compound & symmetry & theory & lateral contraction ratio ν \\
\hline
Sn2Au2Sr & No. 129 & ML-DFT-r2SCAN & 0.388 \\
AlNi4ZrMg2 & No. 123 & ML-DFT-r2SCAN & 0.318 \\
Al3CuBa & No. 107 & ML-DFT-r2SCAN & 0.228 \\
Ag3NiY4 & No. 123 & ML-DFT-r2SCAN & 0.329 \\
Ta2Na & No. 194 & ML-DFT-r2SCAN & 0.318 \\
Ru2ZnMgY4 & No. 166 & ML-DFT-r2SCAN & 0.336 \\
Ta2NbSi12Ru15 & No. 8 & ML-DFT-r2SCAN & 0.305 \\
Ba12Eu3PPd6Au2 & No. 5 & ML-DFT-r2SCAN & 0.309 \\
Rh3Mn2Ge & No. 164 & ML-DFT-r2SCAN & 0.300 \\
Ga3Ir2Ca2 & No. 12 & ML-DFT-r2SCAN & 0.293 \\
Al3YO9 & No. 29 & ML-DFT-r2SCAN & 0.296 \\
Pd2Mn4Ge3 & No. 139 & ML-DFT-r2SCAN & 0.339 \\